Learned estimates of DFT results for real and hypothetical materials (not first-principles results)

formula, theory, remark, unrelaxed work of separation [J/m²]
a-ZrO2 covered by SrV, ML-r²SCAN, a learned potential made the glass, 3.09